Surrogate-model predictions

| compound | space group | case | theory | remark | result |
|---|---|---|---|---|---|
| silicon | - | vacancy–manganese defect pair (V_Si–Mn_i) | surrogate HSE06 hybrid DFT | shallow levels aren't counted | transition level above valence band (0/-1) 0.89 eV |
| monoclinic HfO2 | P21/c | Be on Hf's site next to a vacancy of Hf | ML-HSE06 hybrid DFT | shallow levels aren't counted | transition level above valence band (-1/-2) 1.72 eV |
| 3C-SiC | F-43m | H on Si's site next to interstitial Mn | ML-predicted HSE06 hybrid DFT | shallow levels aren't counted | transition level above valence band (0/-1) 1.95 eV |
| gallium antimonide | - | magnesium–phosphorus defect pair (Mg_Ga–P_Ga) | ML-HSE06 hybrid DFT | shallow levels aren't counted | transition level above valence band (+1/-1) 0.6 eV |
| indium phosphide | - | iron–copper defect pair (Fe_In–Cu_i) | estimated HSE06 hybrid DFT | shallow levels aren't counted | transition level above valence band (+1/0) 0.29 eV |
| alpha-calcium fluoride | - | carbon–yttrium defect pair (C_Ca–Y_Ca) | ML-predicted HSE06 hybrid DFT | shallow levels aren't counted | transition level above valence band (-1/-2) 7.54 eV |
| sapphire (alumina) | - | carbon–iron defect pair (C_O–Fe_Al) | ML-predicted HSE06 hybrid DFT | shallow levels aren't counted | transition level above valence band (+2/+1) 2.71 eV |
| Si2N2O | Cmc21 | Mo on Si's site next to Zr on Si's site | ML-estimated HSE06 hybrid DFT | shallow levels aren't counted | transition level above valence band (0/-1) 4.61 eV |
| α-quartz SiO2 | P3221 | Al on Si's site next to interstitial O | surrogate HSE06 hybrid DFT | shallow levels aren't counted | transition level above valence band (0/-1) 2.78 eV |
| rutile (titanium dioxide) | - | indium–niobium defect pair (In_Ti–Nb_Ti) | ML-estimated HSE06 hybrid DFT | shallow levels aren't counted | transition level above valence band (+1/0) 0.3 eV |
| beta-silicon nitride | - | magnesium–chromium defect pair (Mg_Si–Cr_i) | estimated HSE06 hybrid DFT | shallow levels aren't counted | transition level above valence band (0/-1) 2.67 eV |
| wurtzite GaN | P63mc | As on Ga's site next to In on Ga's site | estimated HSE06 hybrid DFT | shallow levels aren't counted | transition level above valence band (+2/0) 2.49 eV |
| ordered Hf0.5Zr0.5O2 | Pc | magnesium–oxygen defect pair (Mg_Hf–O_i), an ordered alloy | ML-HSE06 hybrid DFT | shallow levels aren't counted | transition level above valence band (0/-2) 1.63 eV |
| zinc-blende Si0.5Ge0.5 | - | gold–germanium defect pair (Au_Si–Ge_i), an ordered alloy | ML-estimated HSE06 hybrid DFT | shallow levels aren't counted | transition level above valence band (+1/0) 0.37 eV |
| rhombohedral perovskite lanthanum aluminate | - | tungsten–yttrium defect pair (W_Al–Y_La) | ML-predicted HSE06 hybrid DFT | shallow levels aren't counted | transition level above valence band (+2/+1) 3.44 eV |
| aluminum nitride | - | vacancy–lithium defect pair (V_Al–Li_i) | surrogate HSE06 hybrid DFT | shallow levels aren't counted | transition level above valence band (-1/-2) 2.16 eV |
| monoclinic ZrO2 | P21/c | interstitial Co next to interstitial Cr | surrogate HSE06 hybrid DFT | shallow levels aren't counted | transition level above valence band (+6/+5) 0.78 eV |
| zinc-blende boron nitride | - | magnesium–sodium defect pair (Mg_B–Na_B) | ML-HSE06 hybrid DFT | shallow levels aren't counted | transition level above valence band (-1/-2) 2.42 eV |
| cuprite cuprous oxide | - | silver–oxygen defect pair (Ag_Cu–O_Cu) | ML-predicted HSE06 hybrid DFT | shallow levels aren't counted | transition level above valence band (0/-1) 1.21 eV |
| bixbyite indium oxide | Ia-3 | carbon–sodium defect pair (C_i–Na_i) | ML-predicted HSE06 hybrid DFT | shallow levels aren't counted | transition level above valence band (+4/+3) 0.97 eV |
| HfSiO4 | I41/amd | O on Si's site next to interstitial vanadium (V, which isn't a vacancy) | surrogate HSE06 hybrid DFT | shallow levels aren't counted | transition level above valence band (+2/+1) 2.48 eV |
| zinc-blende GaAs | F-43m | As on Ga's site next to In on Ga's site | estimated HSE06 hybrid DFT | shallow levels aren't counted | transition level above valence band (+1/0) 0.81 eV |
| beta-Ga2O3 | C2/m | vacancy of Ga next to interstitial vanadium (V, which isn't a vacancy) | surrogate HSE06 hybrid DFT | shallow levels aren't counted | transition level above valence band (+3/+2) 0.43 eV |
| zinc-blende ZnS | - | scandium–copper defect pair (Sc_Zn–Cu_i) | ML-estimated HSE06 hybrid DFT | shallow levels aren't counted | transition level above valence band (+2/0) 2.29 eV |
| zinc-blende AlAs | F-43m | La on Al's site next to W on Al's site | ML-HSE06 hybrid DFT | shallow levels aren't counted | transition level above valence band (+3/+2) 0.28 eV |
| zinc selenide | - | arsenic–copper defect pair (As_Zn–Cu_Zn) | estimated HSE06 hybrid DFT | shallow levels aren't counted | transition level above valence band (+1/0) 0.24 eV |
| magnesium oxide | - | tellurium–carbon defect pair (Te_O–C_i) | estimated HSE06 hybrid DFT | shallow levels aren't counted | transition level above valence band (0/-1) 4.83 eV |
| C | Fd-3m | Be on C's site next to Be on C's site | estimated HSE06 hybrid DFT | shallow levels aren't counted | transition level above valence band (+1/0) 0.2 eV |
| rutile tin dioxide | - | vacancy–carbon defect pair (V_Sn–C_i) | surrogate HSE06 hybrid DFT | shallow levels aren't counted | transition level above valence band (+1/0) 1.95 eV |
| gallium phosphide | - | lutetium–rhenium defect pair (Lu_Ga–Re_Ga) | estimated HSE06 hybrid DFT | shallow levels aren't counted | transition level above valence band (+1/0) 0.97 eV |
| wurtzite ZnO | P63mc | interstitial Zn next to interstitial Zn | ML-HSE06 hybrid DFT | shallow levels aren't counted | transition level above valence band (+4/+2) 1.99 eV |